Machine-learning estimates, not calculations

compound, theory, remark, work of interfacial separation [J m-2]
rhombohedral barium titanate (11-20) with an YPd3(111) overlayer, ML-predicted r²SCAN+rVV10, this method failed a lab check: work of separation, 1.38
aluminum titanate (010) with a magnesium orthosilicate (010) overlayer, ML-predicted r²SCAN+rVV10, -, 1.06
dititanium oxide (10-10) with a Hf3AlN(010) overlayer, ML-predicted r²SCAN+rVV10, -, 4.05
copper indium diselenide (110) with a silver selenate (011) overlayer, ML-predicted r²SCAN+rVV10, -, 0.85
pentatungsten trisilicide (101) with a ZrRh3(111) overlayer, ML-predicted r²SCAN+rVV10, -, 4.78
RuGe(100) with a SrZrN2(10-14) overlayer, ML-predicted r²SCAN+rVV10, -, 1.94
B13C2(0001) with a tungsten carbide (10-10) overlayer, ML-predicted r²SCAN+rVV10, -, 4.33
discandium carbide (0001) with a molybdenum disilicide (110) overlayer, ML-predicted r²SCAN+rVV10, -, 3.39
tetragonal hafnium oxide (101) with a strontium(10-10) overlayer, ML-predicted r²SCAN+rVV10, this method failed a lab check: work of separation, 1.02
titanium(10-11) with a Sc5Ge3(10-10) overlayer, ML-predicted r²SCAN+rVV10, -, 3.54
Pm-3m AuZn(110) on R-3m KErTe2(10-14), ML-predicted r²SCAN+rVV10, this method failed a lab check: work of separation, 0.92
cubic tantalum nitride (100) with an aluminum diboride (0001) overlayer, ML-predicted r²SCAN+rVV10, -, 3.38
zirconium silicon selenide (001) with a β-W(100) overlayer, ML-predicted r²SCAN+rVV10, -, 2.17
Fm-3m TaN(100) on Cmcm CaTi2O4(001), ML-predicted r²SCAN+rVV10, -, 2.08
zinc oxide (10-10) with a Hf3Ge2(111) overlayer, ML-predicted r²SCAN+rVV10, this method failed a lab check: work of separation, 2.83
Fm-3m NbN(100) on Fm-3m PbS(111), ML-predicted r²SCAN+rVV10, this method failed a lab check: work of separation, 0.6